Na₃As₀.₀₂Sb₀.₉₈S₃? ML-estimated band gap is 2.39 electron volts.
FeAg? ML-estimated elastic constant C44 is 72 gigapascals.
HgPdI? ML-estimated band gap is 1.90 electron volts.